Estimates from a network trained on simulations for known or invented materials (not first-principles results).

ML-r2SCAN+rVV10 run on tetragonal CuMnAs (100)/hexagonal AlN (112̄0) junction (remark: this method failed a lab check) finished: work of separation = 1.5 J m⁻²